## Ru8Zn23AuTe32 [P-1]
ML-r2SCAN+rVV10 results
estimated E_g: 0.00 eV

## C9H14O5 [P2_1]
ML-r2SCAN+rVV10 results
CBM effective mass: 7.2 m0

## interface between Sb3Be and a-SiO2
ML-DFT-r2SCAN results
remark: a learned potential made the glass; this method failed a lab check
eWF: 4.00 eV

## amorphous Nb0.5Si0.5O1.37N0.59 on SiGe
ML-r2SCAN with hybrid band edges results
remark: a learned potential made the glass; this method failed a lab check
electron tunneling barrier: 0.75 eV

## BiMnSiO5 [C2/c]
ML-DFT-r2SCAN results
estimated E_g: 1.54 eV

## Pd3P on a diamond (110) substrate
ML-r2SCAN with HSE06 band edges results
remark: this method failed a lab check
electron barrier height: 4.11 eV

## HfZrFe4 [F-43m]
ML-DFT-r2SCAN results
intraband plasma frequency: 3.79 eV

## amorphous Ga2O3-SnO2-Al2O3-ZnO (28.5 mol% Ga2O3, 10.4 mol% Al2O3 and 5.6 mol% ZnO, balance SnO2)
ML-r2SCAN+rVV10 results
remark: a learned potential made the glass
density ρ: 5.68 g/cm³

## HgIn3Sb3Te [R3m]
ML-r2SCAN+rVV10 results
K_0: 43.4 GPa

## orthorhombic AlInN2 (010) [wurtzite (10-10)]/tetragonal HgCdTe2 (001) [zincblende (100)] interface
ML-r2SCAN+rVV10 results
remark: this method failed a lab check
ideal work of separation (W_sep): 0.79 J/m2

## TlLaS2 [P4/mmm], (001) surface
ML-r2SCAN+rVV10 results
surface energy per unit area: 0.31 J/m2

## Zn2TiRuO6 [I4/m]
ML-PBEsol+U results
ε_∞: 9.0

## KH3PO3F [P21/c], (012) surface
ML-DFT-r2SCAN results
valence band maximum below the vacuum level: 7.11 eV

## bilayer BiTe2
ML-r2SCAN+rVV10 results
remark: this method failed a lab check
work of adhesion (W_ad): 0.355 J/m2

## Ti2Pt [Fmmm], (010) facet
ML-DFT-r2SCAN results
surface energy per unit area: 2.11 J/m2

## KNaLiBiO4 [P-1]
ML-r2SCANh results
formation enthalpy: -1.50 eV atom⁻¹

## LaScO3/BiInO3 on SrTiO3(001)
an ML model of a dielectric-dependent hybrid + SOC results
remark: this method failed a lab check
CBM of BiInO3 relative to LaScO3: -1.86 eV

## Ti2Mn2Ge5O16 [P1], (100) facet
ML-DFT-r2SCAN results
surface energy per unit area: 0.82 J/m2

## Cu (111)–β-YF3-structured YF3 (111) interface
ML-r2SCAN+rVV10 with HSE06 band edges results
electron barrier height: 4.29 eV

## orthorhombic CaZrO3 (010) with a hexagonal Pm (0001) overlayer, lattice match 2
ML-r2SCAN+rVV10 with HSE06 band edges results
remark: this method failed a lab check; 4f levels left out
electron barrier height: 0.89 eV

## amorphous La2O3-MgO-ZrO2-HfO2 (30 mol% MgO, 14.3 mol% ZrO2 and 12.9 mol% HfO2, balance La2O3)
ML-r2SCAN+rVV10 results
remark: a learned potential made the glass
Young's modulus (Y): 94 GPa

## Cu (001)–orthorhombic perovskite-structured LaInO3 (100) interface
ML-r2SCAN+rVV10 with HSE06 band edges results
electron barrier height: 1.48 eV

## K2Zn3H8 [Pc]
ML-DFT-r2SCAN results
estimated E_g: 4.01 eV

## ZnBeTe2 [I-42d]
ML-DFT-HSE06 results
ε_∞: 7.12